Estimated by a model fitted to DFT

trigonal Sm2O2Se(01-11)/trigonal Se(10-10); ML-estimated r²SCAN+rVV10; work of separation (WoS) 0.36 J m-2
orthorhombic VB(010)/SiO2(100) (P41212); ML-estimated r²SCAN+rVV10 (remark: this method failed a lab check: work of separation); work of separation (WoS) 3.11 J m-2
fcc Al(110)/cubic LaMg(110); ML-estimated r²SCAN+rVV10; work of separation (WoS) 2.27 J m-2
cubic MgPd(110)/monoclinic Ga2Se3(010); ML-estimated r²SCAN+rVV10 (remark: this method failed a lab check: work of separation); work of separation (WoS) 1.36 J m-2
L12 Ni3Si(111)/fluorite-type NiSi2(111); ML-estimated r²SCAN+rVV10; work of separation (WoS) 3.28 J m-2
Heusler Co2FeSi(111)/tetragonal LaOF(101); ML-estimated r²SCAN+rVV10 (remark: this method failed a lab check: work of separation); work of separation (WoS) 1.45 J m-2
marcasite-type NiSb2(010)/tetragonal MnPd(110); ML-estimated r²SCAN+rVV10; work of separation (WoS) 2.11 J m-2
antiperovskite Ti3AlN(110)/cubic Nb3Pt(110); ML-estimated r²SCAN+rVV10; work of separation (WoS) 5.43 J m-2
sillenite Bi12GeO20(110)/α-Ge3N4(10-10); ML-estimated r²SCAN+rVV10; work of separation (WoS) 1.65 J m-2
Cmce Ga(111) on P63/mmc PtSn(10-10); ML-estimated r²SCAN+rVV10; work of separation (WoS) 1.82 J m-2
R-3m Ge4As2Te7(0001) on R3m GeTe(11-20); ML-estimated r²SCAN+rVV10; work of separation (WoS) 0.32 J m-2
monoclinic Pd7Se2(001)/hexagonal Hf5Al3N(10-10); ML-estimated r²SCAN+rVV10; work of separation (WoS) 3.94 J m-2
bcc Na(110)/bcc K(111); ML-estimated r²SCAN+rVV10; work of separation (WoS) 0.29 J m-2
rock-salt InTe(100)/L12 CuAu3(100); ML-estimated r²SCAN+rVV10; work of separation (WoS) 1.54 J m-2
Pm-3m SrTl(110) on P21/m ZrTe3(001); ML-estimated r²SCAN+rVV10; work of separation (WoS) 1.32 J m-2
bcc Ta(100)/orthorhombic CaAg(111); ML-estimated r²SCAN+rVV10; work of separation (WoS) 2.13 J m-2
hexagonal LaGa2(10-11)/orthorhombic LaAsTe(001); ML-estimated r²SCAN+rVV10 (remark: this method failed a lab check: work of separation); work of separation (WoS) 1.18 J m-2
cubic TaC(100)/rhombohedral NaErS2(10-14); ML-estimated r²SCAN+rVV10 (remark: this method failed a lab check: work of separation); work of separation (WoS) 0.7 J m-2
rhombohedral KSmS2(0001)/tetragonal BaSe3(100); ML-estimated r²SCAN+rVV10; work of separation (WoS) 0.4 J m-2
orthorhombic TiGe2(111)/orthorhombic Ir2Si(001); ML-estimated r²SCAN+rVV10; work of separation (WoS) 3.36 J m-2
C40 NbGe2(10-10)/fluorite ThO2(110); ML-estimated r²SCAN+rVV10 (remark: this method failed a lab check: work of separation); work of separation (WoS) 1.49 J m-2
hexagonal WN(10-10)/half-Heusler DyNiSb(100); ML-estimated r²SCAN+rVV10 (remark: this method failed a lab check: work of separation); work of separation (WoS) 2.08 J m-2
cubic KBr(100)/cubic Sc4C3(100); ML-estimated r²SCAN+rVV10; work of separation (WoS) 0.59 J m-2
tetragonal Sn(101)/cubic YH2(111); ML-estimated r²SCAN+rVV10; work of separation (WoS) 1.38 J m-2
R-3m As(0001) on C2/m NbSb2(10-1); ML-estimated r²SCAN+rVV10; work of separation (WoS) 0.47 J m-2
cubic TmMg(110)/anti-Ruddlesden-Popper Ca4P2O(001); ML-estimated r²SCAN+rVV10 (remark: this method failed a lab check: work of separation); work of separation (WoS) 1.07 J m-2
Pm-3m HoRh(100) on Fm-3m NaI(100); ML-estimated r²SCAN+rVV10 (remark: this method failed a lab check: work of separation); work of separation (WoS) 0.7 J m-2
orthorhombic Cu2GeTe3(010)/body-centered tetragonal In(110); ML-estimated r²SCAN+rVV10; work of separation (WoS) 0.67 J m-2
cubic Cu3TaSe4(110)/cubic CeO2(110); ML-estimated r²SCAN+rVV10; work of separation (WoS) 0.84 J m-2
cubic TiRu(111)/hcp Lu(0001); ML-estimated r²SCAN+rVV10; work of separation (WoS) 4.31 J m-2
cubic ZrB12(100)/body-centered tetragonal In(001); ML-estimated r²SCAN+rVV10; work of separation (WoS) 2.03 J m-2
bcc W(111)/rhombohedral NaYS2(0001); ML-estimated r²SCAN+rVV10 (remark: this method failed a lab check: work of separation); work of separation (WoS) 0.75 J m-2